Estimates, from a fitted model

Each compound, then its ML-estimated heat of formation [eV/atom]
PuMg<sub>2</sub>SiO<sub>6</sub>, -3.26
copper(II) uranate, -2.48
ThHf<sub>2</sub>F<sub>12</sub>, -4.11
U<sub>2</sub>As, -0.52
Cs<sub>2</sub>NaPuH<sub>6</sub>, -0.42
ThCoSi, -0.74
Np<sub>4</sub>Si (P6<sub>3</sub>/mmc, no. 194), -0.21
Cl<sub>6</sub>NaPuRb<sub>2</sub>, -2.34
Cs<sub>10</sub>U<sub>6</sub>Ag<sub>4</sub>O<sub>25</sub>, -2.56
Pu<sub>7</sub>Ni<sub>3</sub> (P6<sub>3</sub>mc, no. 186), -0.23
ThCu<sub>5</sub>, -0.15
Y<sub>2.6</sub>Th<sub>0.4</sub>Fe<sub>5</sub>O<sub>12</sub>, -2.61
UAl, -0.23
MgPuO<sub>3</sub>, -3.31
Rb<sub>2</sub>Na<sub>3</sub>AcI<sub>8</sub>, -1.63
U<sub>2</sub>SnH<sub>4</sub>O<sub>10</sub>, -2.22
AmTe<sub>2</sub>, -1.28
Ag₂H₂US₅, -0.64
USb3, -0.48
Tb2UGa8CoAu4, -0.54
Th0.4Y0.6, -0.04
UHg, -0.10
Y<sub>2.88</sub>Pu<sub>0.12</sub>Ba<sub>5</sub>O<sub>12</sub> (Ia-3d, no. 230), -3.13
UZr2Cl6, -2.00
ThPt<sub>3</sub>, -1.05
K<sub>6</sub>U<sub>3</sub>Bi<sub>2</sub>P<sub>2</sub>O<sub>20</sub>, -2.65
Pa<sub>3</sub>Ge (I-4, no. 82), -0.36
NpScO<sub>4</sub>, -3.65
Be4Pu, -0.16
UPbO<sub>4</sub>, -2.66
Pu<sub>5</sub>Fe<sub>3</sub>, -0.09